# Neural-network predictions for materials that may not exist

* CuZn(110) on ZrO2(101) (tetragonal zirconia structure): ML-r²SCAN+rVV10 (remark: this method failed a lab check) reversible work per unit area to separate the interface into two free surfaces 0.77 J m⁻²
* Cd(0001) on MoO2(100) (tugarinovite structure): ML-r²SCAN+rVV10 (remark: this method failed a lab check) reversible work per unit area to separate the interface into two free surfaces 0.81 J m⁻²
* film of Pt(001) on SrVO3(110): ML-r²SCAN+rVV10 (remark: this method failed a lab check) reversible work per unit area to separate the interface into two free surfaces 1.41 J m⁻²
* Ru(0001) on V2C(111) (ζ-Fe2N structure): ML-r²SCAN+rVV10 (remark: this method failed a lab check) reversible work per unit area to separate the interface into two free surfaces 4.46 J m⁻²
* film of Cd(0001) on WO3(001): ML-r²SCAN+rVV10 (remark: this method failed a lab check) reversible work per unit area to separate the interface into two free surfaces 0.62 J m⁻²
* film of Ca(111) on MoB2(10−14): ML-r²SCAN+rVV10 (remark: this method failed a lab check) reversible work per unit area to separate the interface into two free surfaces 2.61 J m⁻²
* film of Fe(110) on W5Si3(101): ML-r²SCAN+rVV10 (remark: this method failed a lab check) reversible work per unit area to separate the interface into two free surfaces 4.52 J m⁻²
* film of Os(0001) on LiF(001): ML-r²SCAN+rVV10 (remark: this method failed a lab check) reversible work per unit area to separate the interface into two free surfaces 0.39 J m⁻²
* film of V(110) on SnO2-terminated BaSnO3(001): ML-r²SCAN+rVV10 (remark: this method failed a lab check) reversible work per unit area to separate the interface into two free surfaces 3.57 J m⁻²
* film of Re(0001) on HfC(001): ML-r²SCAN+rVV10 (remark: this method failed a lab check) reversible work per unit area to separate the interface into two free surfaces 3.47 J m⁻²
* film of Cr(110) on MgF2(100): ML-r²SCAN+rVV10 (remark: this method failed a lab check) reversible work per unit area to separate the interface into two free surfaces 0.69 J m⁻²
* AgMg(110) on Li-ended LiAlO2(101) (γ-LiAlO2 structure): ML-r²SCAN+rVV10 (remark: this method failed a lab check) reversible work per unit area to separate the interface into two free surfaces 0.70 J m⁻²